Estimates for ideal, clean interfaces

CuRhO2 (01-12) on top of AlInAs2 (100) [zincblende (110)] by ML-estimated r2SCAN+rVV10 => work of separation per unit area 2 J/m2
CuAl (11-2) on top of CrSi2 (10-10) by ML-estimated r2SCAN+rVV10 (remark: this method failed a lab check: work of separation) => work of separation per unit area 3.4 J/m2
LaCuO3 (01-12) on top of Pd4Se (001) by ML-estimated r2SCAN+rVV10 => work of separation per unit area 2.5 J/m2
RuSb2 (010) on top of ZnWO4 (110) by ML-estimated r2SCAN+rVV10 => work of separation per unit area 0.8 J/m2